Properties predicted by machine learning for materials that may not exist (not first-principles results):

Task: estimate the ML-DFT (r2SCAN) result for Ti₃VSi₄ (P2₁/m).
Answer: resistivity ρ at 300 K 37 μΩ cm